Predictions of a model fitted to DFT for possibly hypothetical materials (not calculations)

ML-r2SCAN with HSE06 band edges run on ZnS(001) covered by VGe2 (remark: this method failed a lab check) finished: electron barrier = 1.28 eV
ML-r2SCAN with HSE06 band edges run on CdTe(001) covered by Pd3P (remark: this method failed a lab check) finished: electron barrier = 0.44 eV
ML-r2SCAN with HSE06 band edges run on ZnS(001) covered by TiNi (remark: this method failed a lab check) finished: electron barrier = 1.03 eV
ML-r2SCAN with HSE06 band edges run on GaP(001) covered by Ru2B3 (remark: this method failed a lab check) finished: electron barrier = 1.17 eV
ML-r2SCAN with HSE06 band edges run on β-Ga2O3(001) covered by ZrRh3 (remark: this method failed a lab check) finished: electron barrier = 0.23 eV
ML-r2SCAN with HSE06 band edges run on ZnO(0001) covered by ZrGe (remark: this method failed a lab check) finished: electron barrier = -0.77 eV
ML-r2SCAN with HSE06 band edges run on RuZn3 on Ge(111) (remark: this method failed a lab check) finished: electron barrier = 0.65 eV
ML-r2SCAN with HSE06 band edges run on Si(001) covered by Ti5Sn3, with W segregation (remark: this method failed a lab check) finished: electron barrier = 0.33 eV
ML-r2SCAN with HSE06 band edges run on AlN(0001) covered by ZrH (remark: this method failed a lab check) finished: electron barrier = 1.87 eV
ML-r2SCAN with HSE06 band edges run on ScPt on 6H-SiC(0001) (remark: this method failed a lab check) finished: electron barrier = 1.17 eV
ML-r2SCAN with HSE06 band edges run on InGaP2(001) covered by ScNiGa2 (remark: this method failed a lab check) finished: electron barrier = 0.63 eV
ML-r2SCAN with HSE06 band edges run on MoN on 6H-SiC(0001) (remark: this method failed a lab check) finished: electron barrier = 1.12 eV
ML-r2SCAN with HSE06 band edges run on 6H-SiC(000-1) covered by Pd3P (remark: this method failed a lab check) finished: electron barrier = 0.87 eV
ML-r2SCAN with HSE06 band edges run on AlGaAs2(001) covered by NbRh3 (remark: this method failed a lab check) finished: electron barrier = 0.89 eV
ML-r2SCAN with HSE06 band edges run on c-BN(001) covered by NiP (remark: this method failed a lab check) finished: electron barrier = 3.04 eV
ML-r2SCAN with HSE06 band edges run on c-BN(001) covered by CaPb3 (remark: this method failed a lab check) finished: electron barrier = 3.40 eV